1. bilayer LaNBr: ML-r2SCAN+rVV10 (remark: this method failed a lab check) work of separation W_sep 0.275 J/m^2
2. bilayer SbAsO3: ML-r2SCAN+rVV10 (remark: this method failed a lab check) work of separation W_sep 0.358 J/m^2
3. bilayer TaGe2I3: ML-r2SCAN+rVV10 (remark: this method failed a lab check) work of separation W_sep 0.253 J/m^2
4. bilayer HfNBr: ML-r2SCAN+rVV10 (remark: this method failed a lab check) work of separation W_sep 0.254 J/m^2
5. bilayer YBr2: ML-r2SCAN+rVV10 (remark: this method failed a lab check) work of separation W_sep 0.195 J/m^2
6. bilayer CrHCl: ML-r2SCAN+rVV10 (remark: this method failed a lab check) work of separation W_sep 0.255 J/m^2
7. bilayer NbS5: ML-r2SCAN+rVV10 (remark: this method failed a lab check) work of separation W_sep 0.276 J/m^2
8. bilayer Zn2In2S5: ML-r2SCAN+rVV10 (remark: this method failed a lab check) work of separation W_sep 0.521 J/m^2
9. bilayer LiSnPO3F(OH): ML-r2SCAN+rVV10 (remark: this method failed a lab check) work of separation W_sep 0.539 J/m^2
10. bilayer TlSiTe3: ML-r2SCAN+rVV10 (remark: this method failed a lab check) work of separation W_sep 0.307 J/m^2
11. bilayer LuI3: ML-r2SCAN+rVV10 (remark: this method failed a lab check) work of separation W_sep 0.185 J/m^2
12. bilayer SrCl2(H2S)2: ML-r2SCAN+rVV10 (remark: this method failed a lab check) work of separation W_sep 0.358 J/m^2
13. bilayer Os3S4Cl: ML-r2SCAN+rVV10 (remark: this method failed a lab check) work of separation W_sep 0.405 J/m^2
14. bilayer SnBi2Se4: ML-r2SCAN+rVV10 (remark: this method failed a lab check) work of separation W_sep 0.297 J/m^2
15. bilayer BiOI2: ML-r2SCAN+rVV10 (remark: this method failed a lab check) work of separation W_sep 0.244 J/m^2
16. bilayer Zr5As2Te4: ML-r2SCAN+rVV10 (remark: this method failed a lab check) work of separation W_sep 0.382 J/m^2